## Sr₈Mg₃Mn₈P (Immm, No. 71)
ML-r2SCAN results
cohesive energy: 2.54 eV atom⁻¹

## K₃PoF₇ (Cm, No. 8)
ML-r2SCAN results
cohesive energy: 3.71 eV atom⁻¹

## B₃CN₂ (P3̄m1, No. 164)
ML-r2SCAN results
cohesive energy: 6.71 eV atom⁻¹

## Al₂RhGa₃ (Cm, No. 8)
ML-r2SCAN results
cohesive energy: 3.89 eV atom⁻¹

## MgBeAl₂Zr₂N₆ (P2₁, No. 4)
ML-r2SCAN results
cohesive energy: 5.90 eV atom⁻¹

## PtSi3As2 (P1)
ML-r2SCAN results
cohesive energy: 4.58 eV atom⁻¹

## Zn₃AsIn₂ (Imm2, No. 44)
ML-r2SCAN results
cohesive energy: 2.03 eV atom⁻¹

## Si14Na16FeN2O6 (P21/c)
ML-r2SCAN+rVV10 results
cohesive energy: 3.86 eV atom⁻¹